A fitted model's guesses for possibly hypothetical materials (not first-principles results).

We ran ML-r²SCAN on hexagonal Re$_2$PtN (P$\bar{6}$m2) and found that its incompressibility is 348 GPa. We ran ML-r2SCAN+U on monoclinic MnGe$_2$Al$_2$O$_8$ (P2$_1$/c) and found that its incompressibility is 95 GPa. We ran ML-r²SCAN on rhombohedral CaZr(SeO$_4$)$_3$ (R3c) and found that its incompressibility is 44.1 GPa. When CuTi16S32 (R3m) is calculated with ML-r²SCAN, the incompressibility is 49.4 GPa. We ran ML-r²SCAN on orthorhombic LiSr$_2$O (Cmme) and found that its incompressibility is 18.7 GPa. We ran ML-PBEsol on tetragonal YNi$_2$Si$_3$ (I4/mmm) and found that its incompressibility is 144 GPa. We ran ML-r²SCAN on tetragonal Y$_2$Pd$_4$In$_3$Si (P$\bar{4}$m2) and found that its incompressibility is 106 GPa. When tetragonal Li$_2$BeSnSe$_4$ (I$\bar{4}$2m) is calculated with ML-r2SCAN+rVV10, the incompressibility is 43.6 GPa.